- In0.625Ga0.375As/GaAs grown on GaAs(110): ML-HSE06 + SOC (remark: this method failed a lab check) electron barrier from In0.625Ga0.375As into GaAs 0.39 eV
- Mo2CrBe3Ta3 (Fmmm): ML-r²SCAN E_f -0.09 eV atom⁻¹
- GaCuTeSe (Cc), point defect N(Te): ML-HSE (remark: further charges may be stable) (-/0) CTL above the VBM 0.03 eV
- R-3c Ga2O3(01-12) on I4/mmm Ca4P2O(001): ML-r²SCAN+rVV10 with HSE06 band edges hole barrier from Ga2O3 into Ca4P2O -3.06 eV
- AgHfP2S6 (P-31c): ML-r²SCAN+rVV10 hole effective mass 2.54 m_0
- ZnLa2SrO5 (I4/mcm), point defect La(Zn), in the growth environment that most promotes this defect: ML-r²SCAN with HSE06 band edges (remark: further charges may be stable) energy of defect formation with the Fermi level at the gap centre 2.47 eV
- Nb2Co2O7 (I41/a), (Nb_Co + Co_Nb) defect complex, charge: 0: ML-r²SCAN+U energy cost of swapping two nearby atoms 1.46 eV
- Ga21AlY2N24 (P-6m2): ML-r²SCANh static dielectric constant κ 10.9
- a-Si0.64B0.31Al0.05O0.593N0.818: ML-r²SCAN+rVV10 (remark: a learned potential made the glass) elastic modulus (E) 150 GPa
- amorphous 45Ta2O5-38.5Al2O3-16.5SiO2 (mol%): ML-r²SCAN (remark: a learned potential made the glass) ΔE_form -3.01 eV atom⁻¹
- BaLa2CoO5 (P4/mbm): ML-r²SCAN E_f -2.98 eV atom⁻¹
- Al4NiLa (I4/mmm), (100)-oriented surface: ML-r²SCAN surface formation energy 1.35 J/m^2